Rough figures, taken from calculations and perturbed at random

With approximate HSE06, we obtain for an O vacancy paired with a vacant Sc site in bixbyite Sc2O3 a transition level above valence band (-2/-3) of 4.79 eV.
With approximate HSE06, we obtain for the 1NN complex of Mg substituting for Al with C on the O sublattice in corundum (Al2O3) (remark: C_O–Mg_Al(+5) may not be converged; the host may rearrange around C_O–Mg_Al(+3)) a +5/+3 level, VBM-referenced of 1.47 eV.
Calculations on In on Hf's site next to Si on Hf's site in monoclinic HfO2 with approximate HSE06 (remark: the host may rearrange around In_Hf–Si_Hf(+1); the host may rearrange around In_Hf–Si_Hf(+2)) yield a transition level above valence band (+2/+1) of 0.09 eV.
With approximate HSE06, we obtain for a H atom at an interstitial site beside substitutional O on the N sublattice in bulk hexagonal BN a thermodynamic charge transition level (+1/0) from the valence band of 0.67 eV.
Calculations on interstitial hydrogen beside a missing germanium atom in alpha-quartz GeO2 with approximate HSE06 (remark: v_Ge–H_i can rearrange into a lower defect) yield an energy of the 0/-1 transition above the valence band top of 2.93 eV.
Calculations on tin at a gallium site next to a missing oxygen atom in InGaZnO4 (P2/m) (an ordered alloy) with approximate HSE06 yield a position of the +3/+1 level above the VBM of 1.8 eV.
Calculations on a nearest-neighbor pair of magnesium replacing an indium atom and fluorine in place of one oxygen atom in bixbyite In2O3 with approximate HSE06 yield a +1/0 level relative to the VBM of 1.23 eV.
With approximate HSE06, we obtain for a complex of an Al_Si substitution and a B_Si substitution in 4H-SiC (P63mc) a E(-1/-2) − E_VBM of 1.08 eV.